At the ML-r2SCAN meta-GGA level, Mg on AlSb(001) shows an interface energy of 0.19 J m-2.
According to ML-r2SCAN+rVV10 with HSE06 band edges, Bi(0001) on ZrO2(−111) (baddeleyite structure) has a Schottky barrier to the conduction band of 1.51 eV.
According to ML-r2SCAN+rVV10 with HSE06 band edges, Pm-3m PdCu3(100) on R3m MoS2(0001) (remark: this method failed a lab check) has a Schottky barrier to the conduction band of 0.56 eV.
At the ML-r2SCAN meta-GGA level, K14Ga4S13 (P21/c) shows an effective mass (holes) of 15.6 m0.
At the ML-r2SCAN meta-GGA level, the (211) surface of La3Ag2In (P4/mmm) shows a work function Φ of 2.97 eV.
According to ML-r2SCAN+rVV10, amorphous Zr38Ti33B29 oxide (remark: a learned potential made the glass) has an elastic modulus (E) of 109 GPa.
According to ML-HSE06 + spin-orbit coupling, the In0.625Al0.375As0.3125P0.6875–GaAs heterointerface (substrate: Al0.0625Ga0.9375As(110)) (remark: this method failed a lab check) has a conduction band lineup (GaAs measured from In0.625Al0.375As0.3125P0.6875) of -0.13 eV.
At the ML-HSE06 hybrid DFT level, YMoN3 (C2/c) (remark: without LO-TO splitting) shows a highest optical phonon frequency at Γ of 1019 cm-1.
According to ML-r2SCAN+rVV10, amorphous Si95Co5 oxide (remark: a learned potential made the glass) has a ΔE_form of -2.95 eV/atom.
According to ML-r2SCAN meta-GGA, Mg9NbGa3W3C4 (Cmce) has a G-modulus of 60 GPa.
At the ML-r2SCAN+rVV10 with HSE06 band edges level, the IrO2(110)/single-layer PtS2 junction (remark: this method failed a lab check) shows a Schottky barrier to the conduction band of 1.45 eV.
According to ML-r2SCAN meta-GGA, TaRh4Zn3 (P4/mmm) has a G-modulus of 89 GPa.